A fitted model's guesses for materials that may not exist (not calculations)

Crystal	Theory	Remark	ΔE_form [eV atom⁻¹]
glassy (SiO2)0.75(Ta2O5)0.136(SrO)0.114	ML-r2SCAN	a learned potential made the glass	-2.98
glassy Si0.45Sc0.37Sr0.18O1.149N0.324	ML-r2SCAN	a learned potential made the glass	-2.86
glassy silicon lanthanum tantalum oxide (La/(Si+La+Ta) = 0.15, Ta/(Si+La+Ta) = 0.1)	ML-r2SCAN	a learned potential made the glass	-3.04
amorphous Sb11As13Si5S53Se18	ML-r2SCAN+D3	a learned potential made the glass	-0.13
glassy As47Te11S42 (at.%)	ML-r2SCAN+D3	a learned potential made the glass	-0.01
amorphous Al47Si42Y11 oxide	ML-r2SCAN	a learned potential made the glass	-3.11
amorphous Ge89Al11 oxynitride with 12% N	ML-r2SCAN	a learned potential made the glass	-1.99
glassy (SiO2)0.57(SrO)0.267(Y2O3)0.099(La2O3)0.064	ML-r2SCAN	a learned potential made the glass	-3.30
glassy Ta0.46Si0.37Y0.17O1.33N0.543	ML-r2SCAN	a learned potential made the glass	-2.46
amorphous Ti62Se38 oxynitride with 7% N	ML-r2SCAN	a learned potential made the glass	-2.23
amorphous Te73Al21Ti6 oxynitride with 24% N	ML-r2SCAN	a learned potential made the glass	-1.54
glassy (Al2O3)0.658(La2O3)0.096(TiO2)0.14(MgO)0.105	ML-r2SCAN	a learned potential made the glass	-3.20
glassy Ge37Te46S17 (at.%)	ML-r2SCAN+D3	a learned potential made the glass	-0.02
glassy Ge8Sb13Se72S7 (at.%)	ML-r2SCAN+D3	a learned potential made the glass	-0.06
glassy Ge13Te8Se67F12 (at.%)	ML-r2SCAN+D3	a learned potential made the glass	-0.19
amorphous Si43Ti37Y20 oxide	ML-r2SCAN	a learned potential made the glass	-3.14